Surrogate-model predictions

trigonal Ni₂In₃(01-11)/cubic ZrB₁₂(111) junction by estimated r²SCAN+rVV10 => work of separation 2.7 J/m²
trigonal SnSe₂(0001)/cubic CaTe(100) junction by estimated r²SCAN+rVV10 => work of separation 0.3 J/m²